Surrogate-model predictions for materials that may not exist

We ran ML-r²SCAN+rVV10 on Fm-3m NbN(100) on P21/c MoO2(10-1) and found that its interfacial contact potential is -1.78 eV.
We ran ML-r²SCAN+rVV10 on YIr2 (111) [Fd-3m]/silver (111) [Fm-3m] and found that its interfacial contact potential is -0.94 eV.
We ran ML-r²SCAN+rVV10 on Aem2 Ta3S2(010) on I41md TaP(001) and found that its interfacial contact potential is 0.43 eV.
When titanium trialuminide (112) [I4/mmm]/FeAl3Si2 (100) [Pbcn] is calculated with ML-r²SCAN+rVV10, the interfacial contact potential is -0.41 eV.